Estimated by a model fitted to DFT

{"formula": "Xe(110) (Fm-3m) with a Nb5B6(010) (Cmmm) overlayer", "xc": "ML-predicted r2SCAN+rVV10", "remark": "this method failed a lab check: work of separation", "work of separation [J/m²]": 0.36}
{"formula": "ZrIr3(111) (Pm-3m) with a Pd3Sn(111) (Pm-3m) overlayer", "xc": "ML-predicted r2SCAN+rVV10", "work of separation [J/m²]": 4.21}
{"formula": "BiGaO3(010) (Pcca) with a Mg(0001) (P63/mmc) overlayer", "xc": "ML-predicted r2SCAN+rVV10", "remark": "this method failed a lab check: work of separation", "work of separation [J/m²]": 0.49}
{"formula": "Fd-3m HfW2(111) on P-3m1 Co2AlSi2(11-20)", "xc": "ML-predicted r2SCAN+rVV10", "work of separation [J/m²]": 4.6}